V2Ni3Ga (Cmmm) by ML-DFT (r2SCAN) => shear modulus 74 GPa
Th2SnO6 (P312) by ML-DFT (r2SCAN) => shear modulus 72 GPa
Al₂LiPd₃Ti₂ (P4/mmm) by ML-DFT (r2SCAN) => shear modulus 54 GPa
B₁₂CoLi₅PtSi₆ (P4/mmm) by ML-DFT (r2SCAN) => shear modulus 101 GPa
Ba₄Mn₂NaO₉ (P321) by ML-r2SCAN+U => shear modulus 38.9 GPa
Ag₁₃Ga₆Sc₃Y₂ (I4̄3m) by ML-DFT (r2SCAN) => shear modulus 32.2 GPa
F₆Ge₂Mn (C2/c) by ML-r2SCAN+U => shear modulus 8.5 GPa
LaSiTc (P4/nmm) by ML-DFT (r2SCAN) => shear modulus 34.1 GPa